Approximate values from a learned model for possibly hypothetical materials (not first-principles results)

According to ML-r2SCAN+rVV10 with HSE06 band edges, Cu(111)/TiS3 monolayer (remark: this method failed a lab check) has a Φ_Bn of 0.19 eV.
According to ML-r2SCAN+rVV10 with HSE06 band edges, TiSe2/MoTe2 monolayer (remark: this method failed a lab check) has a Φ_Bn of 1.38 eV.
According to ML-r2SCAN+rVV10 with HSE06 band edges, monolayer antimonene on PtTe (remark: this method failed a lab check) has a Φ_Bn of 1.11 eV.
At the ML-r2SCAN+rVV10 with HSE06 band edges level, graphite/WS2 monolayer (remark: this method failed a lab check) shows a Φ_Bn of 0.71 eV.